A fitted model's guesses for possibly hypothetical materials (not first-principles results):

Formula; Symmetry; Method; Compression modulus [GPa]
LaScGeIr3; R-3m; ML-GGA-PBEsol; 180
Ga2RbCsH8; Pbca; ML-r²SCAN; 10
Sn2Hf4CN; P-3m1; ML-r²SCAN; 153
Sr3Ga3As3Pd2O4; P4/nmm; ML-r²SCAN; 86
Pt2Ni9Zn3SrBa3; P4/mmm; ML-r²SCAN; 66
AuSe4S2Br2; P-1; ML-r²SCAN; 12
Cs7SbTe2; P2/m; ML-r²SCAN+rVV10; 11
PbTi2Mg3CaSe6O4; R3; ML-r²SCAN+U; 64
ScCsP2Se6; Cm; ML-r²SCAN+rVV10; 19
Na6Zn3As4O16; I-43d; ML-r²SCAN; 53
SnSb2Te3; P-3m1; ML-r²SCAN; 26
AlFe11Ca; P4/nmm; ML-r²SCAN; 105